1. Ni47B31Sr12Zr10 metallic glass: ML-r2SCAN (remark: a learned potential made the glass; the modulus is about 15% above a fully relaxed glass's) Young's modulus 94 GPa
2. amorphous 77.8TiO2–11.1La2O3–11.1SiO2 (mol%): ML-r2SCAN+rVV10 (remark: a learned potential made the glass) Young's modulus 106 GPa
3. a-N53H28Si19 (2.412 g/cc): ML-r2SCAN+rVV10 (remark: a learned potential made the glass) Young's modulus 144 GPa
4. a-Al0.7Zr0.25B0.05O0.68N0.63: ML-r2SCAN+rVV10 (remark: a learned potential made the glass) Young's modulus 168 GPa
5. amorphous Ir42Fe22Si27Nb9: ML-r2SCAN (remark: a learned potential made the glass; the modulus is about 15% above a fully relaxed glass's) Young's modulus 163 GPa
6. Ta68Si29Hf3 metallic glass: ML-r2SCAN (remark: a learned potential made the glass; the modulus is about 15% above a fully relaxed glass's) Young's modulus 194 GPa
7. a-Bi27C39H34 (2.052 g/cc): ML-r2SCAN+rVV10 (remark: a learned potential made the glass) Young's modulus 67 GPa
8. Ta37Co45Ni18 metallic glass: ML-r2SCAN (remark: a learned potential made the glass; the modulus is about 15% above a fully relaxed glass's) Young's modulus 162 GPa
9. amorphous H35Ti33Mn32 at 2.086 g/cm³: ML-r2SCAN+rVV10 (remark: a learned potential made the glass) Young's modulus 115 GPa
10. amorphous 35.5Ta2O5–48.2SiO2–6.4Ga2O3–9.9TiO2 (mol%): ML-r2SCAN+rVV10 (remark: a learned potential made the glass) Young's modulus 77 GPa
11. Zr39Ga28B18Mo15 metallic glass: ML-r2SCAN (remark: a learned potential made the glass; the modulus is about 15% above a fully relaxed glass's) Young's modulus 129 GPa
12. amorphous 84.4SiO2–13.3P2O5–2.3Al2O3 (mol%): ML-r2SCAN+rVV10 (remark: a learned potential made the glass) Young's modulus 62 GPa
13. amorphous 27.3B2O3–16.5Al2O3–31.7CaO–24.5SiO2 (mol%): ML-r2SCAN+rVV10 (remark: a learned potential made the glass) Young's modulus 65 GPa
14. a-W50Te30Se20: ML-r2SCAN+rVV10 (remark: a learned potential made the glass) Young's modulus 55 GPa
15. a-Si48Sb16S31Se5: ML-r2SCAN+rVV10 (remark: a learned potential made the glass) Young's modulus 40.8 GPa
16. a-In13Ge34Si9Te44: ML-r2SCAN+rVV10 (remark: a learned potential made the glass) Young's modulus 33.4 GPa